Predictions of a model fitted to DFT for materials that may not exist (not first-principles results).

ML-HSE run on (001)-oriented SiSbN3 surface (#63), from the bulk band edges finished: ionization potential (IP) = 6.48 eV
ML-r2SCAN+rVV10 run on (010)-oriented C14H16N2O6Zn surface (#2), from the bulk band edges finished: ionization potential (IP) = 5.88 eV
ML-HSE run on (111)-oriented antifluorite K2Te surface, from the bulk band edges finished: ionization potential (IP) = 4.00 eV
ML-r²SCAN run on (0001)-oriented Ga2HfTaN5 surface (#186), from the bulk band edges finished: ionization potential (IP) = 5.62 eV
ML-HSE run on (101)-oriented ZnSnAs2 surface (#122), from the bulk band edges finished: ionization potential (IP) = 4.88 eV
ML-r²SCAN run on Ba7Ca5Al14V3O41 (Pnma), (210) surface, from the bulk band edges finished: ionization potential (IP) = 5.38 eV
ML-HSE run on (116)-oriented Ag2NiGeO4 surface (#82), from the bulk band edges finished: ionization potential (IP) = 6.79 eV
ML-r²SCAN run on (1-11)-oriented Sr2FeSn2S7 surface (#2), from the bulk band edges finished: ionization potential (IP) = 5.02 eV
ML-HSE run on (130)-oriented HfGe2F8 surface (#12), from the bulk band edges finished: ionization potential (IP) = 8.15 eV
ML-r²SCAN run on (110)-oriented Y5Si3N9 surface (#64), from the bulk band edges finished: ionization potential (IP) = 4.18 eV
ML-r²SCAN run on (10-1)-oriented NaPTeO5 surface (#2), from the bulk band edges finished: ionization potential (IP) = 6.50 eV
ML-HSE run on (010)-oriented GdPtF7 surface (#14), from the bulk band edges finished: ionization potential (IP) = 10.53 eV
ML-HSE run on (011)-oriented RbAgHfSe3 surface (#63), from the bulk band edges finished: ionization potential (IP) = 5.13 eV
ML-r²SCAN run on (111)-oriented Ba4NdSbO8 surface (#65), from the bulk band edges (remark: 4f levels left out) finished: ionization potential (IP) = 3.71 eV
ML-HSE run on (11-1)-oriented InGaSiF6 surface (#1), from the bulk band edges finished: ionization potential (IP) = 6.61 eV
ML-r²SCAN run on Al2(CN2)3 (R-3c), (11-20) surface, from the bulk band edges finished: ionization potential (IP) = 7.76 eV